Surrogate-model predictions for possibly hypothetical materials (not calculations)

| Compound | Symmetry | System | Functional | Remark | Result |
|---|---|---|---|---|---|
| La₄O₇Sr | P-1, No. 2 | Sr–La antisite pair, charge: 0 | ML-DFT (r2SCAN) | - | defect formation energy E_form of a closely spaced antisite pair 0.25 eV |
| monolayer ZrSe2 on Re(10-10) | - | - | ML-r2SCAN+rVV10 with HSE06 band edges | this method failed a lab check | electron Schottky barrier 0.43 eV |